| crystal | space group | method | transverse contraction ratio |
|---|---|---|---|
| monoclinic Lu4MgTi4Si2O | C2/m, No. 12 | ML-r²SCAN | 0.240 |